Approximate values: calculated results with some random noise added.

When the Y_Al–Zn_Al complex in wurtzite AlN (P6₃mc, No. 186) is treated with approximate HSE06 hybrid DFT, the (0/1+) thermodynamic transition level below the conduction band edge is 5.41 eV.
If approximate r2SCAN meta-GGA is used for the W Σ7(123) GB with interstitial O at site 1, the resulting grain boundary segregation energy per defect is -3.26 eV.
If you need the electron injection barrier for a ScB₂/3C-SiC (110) Schottky contact (remark: this method failed its lab check), approximate r²SCAN with HSE06 band edges gives 1.13 eV.
Q: What is the approximate r2SCAN meta-GGA 3D migration barrier for Heᵢ diffusion in BAs (F-43m, No. 216, zinc-blende, neutral)? A: about 1.41 eV.
The E_mig along [0 1 0] for Wᵢ diffusion in YF₃ (Pnma, No. 62, orthorhombic, +2 charge state, unpaired electrons: 2), according to approximate HSE06 hybrid DFT, is 1.5 eV.
Entry for the Si_Al–Nᵢ complex in wurtzite AlN: approximate HSE06 hybrid DFT (0/1+) thermodynamic transition level above the valence band edge = about 1.89 eV.
For a system consisting of the C_O–La_Zr complex in monoclinic ZrO₂ (P2₁/c, No. 14), the approximate HSE06 hybrid DFT (1-/0) thermodynamic transition level below the conduction band edge is 2.1 eV.
As for Sn on In's site next to a vacancy of In in InGaZnO4 (P2/m, an ordered alloy), the binding energy (positive if bound) for Sn_In• + v_In′′ ⇌ (Sn_In–v_In)′ with approximate PBE0 comes out at 1.18 eV.
The approximate r²SCAN (Ansatz, on a learned potential's structure, mesh ang: 32) grain boundary segregation energy per defect for the Ru (10-12) GB containing a vacancy at its loose site is about -0.02 eV.
What does approximate HSE06 hybrid DFT give for the impurity energy at the interface relative to the Si interior of Pb substituting for Ge or Si at the Si₀.₅Ge₀.₅/Si(001) heterointerface (1.69×10¹⁴ cm⁻²) (remark: the alloy is an ordered stand-in)? about -0.07 eV.
System: interstitial F in α-quartz SiO2 (P3221) (remark: F_i can rearrange into a lower defect); functional: approximate r2SCAN meta-GGA; (1-/0) thermodynamic transition level above the valence band edge: about 1.72 eV.
